Estimated by a model fitted to DFT

## interface between Al(111) and RuB2(210) (ruthenium diboride type)
ML-r²SCAN+rVV10 results
remark: this method has passed no lab check, and failed one on pairs that react
ideal work of separation: 2.7 J m⁻²

## NaCl-type TbTe(100) covered by orthorhombic TiSi(210)
ML-r²SCAN+rVV10 results
ideal work of separation: 1.2 J m⁻²

## cubic RbF(100) covered by rhombohedral La4Ti3O12(10-14)
ML-r²SCAN+rVV10 results
ideal work of separation: 0.7 J m⁻²

## trigonal SrGeTeO6(0001) covered by fcc Pt(111)
ML-r²SCAN+rVV10 results
remark: this method failed a lab check: work of separation
ideal work of separation: 0.7 J m⁻²

## cubic LaAlO3(110) covered by hexagonal TaSi2(10-10)
ML-r²SCAN+rVV10 results
remark: this method failed a lab check: work of separation
ideal work of separation: 2 J m⁻²

## P6/mmm YGa2(0001) on P-3m1 CaMg2Bi2(0001)
ML-r²SCAN+rVV10 results
remark: this method failed a lab check: work of separation
ideal work of separation: 1.4 J m⁻²

## orthorhombic LiC(011) covered by monoclinic TaTe2(20-1)
ML-r²SCAN+rVV10 results
remark: this method failed a lab check: work of separation
ideal work of separation: 0.4 J m⁻²

## tetragonal PtS(100) covered by cuprite Cu2O(110)
ML-r²SCAN+rVV10 results
ideal work of separation: 1.8 J m⁻²

## cubic Nb3Pt(110) covered by cubic LaZn(110)
ML-r²SCAN+rVV10 results
ideal work of separation: 3.4 J m⁻²

## cubic HfC(100) covered by hexagonal Pt2Si3(10-10)
ML-r²SCAN+rVV10 results
ideal work of separation: 2.3 J m⁻²

## interface between TiAl(101) and YF3(001) (β-YF3 type)
ML-r²SCAN+rVV10 results
remark: this method failed a lab check: a work of adhesion's change between two substrates
ideal work of separation: 0.7 J m⁻²

## hexagonal Hf(0001) covered by cubic BaNbO3(110)
ML-r²SCAN+rVV10 results
ideal work of separation: 2.8 J m⁻²

## Cu(001) on AlN(11−20) (wurtzite structure)
ML-r²SCAN+rVV10 results
remark: this method failed its lab check
ideal work of separation: 1.9 J m⁻²

## Pm-3m ScAl3(100) on Pm-3m BaSnO3(100)
ML-r²SCAN+rVV10 results
remark: this method failed a lab check: work of separation
ideal work of separation: 2.9 J m⁻²

## cubic Ba3SnO(110) covered by orthorhombic RuB2(110)
ML-r²SCAN+rVV10 results
ideal work of separation: 1.4 J m⁻²

## I4/mcm CsN3(101) on R-3m RbSmSe2(10-11)
ML-r²SCAN+rVV10 results
ideal work of separation: 0.5 J m⁻²